Calculated results with some random noise added

Task: estimate the approximate HSE06 result for an interstitial H atom and the Ta_Hf substitutional defect side by side in o-HfO2 (Pca21) (remark: some electrons of Ta_Hf–H_i(-5) may be the host's own; some electrons of Ta_Hf–H_i(-6) may be the host's own; Ta_Hf–H_i(-6) may not be converged).
Answer: -5/-6 thermodynamic level below the CBM -0.14 eV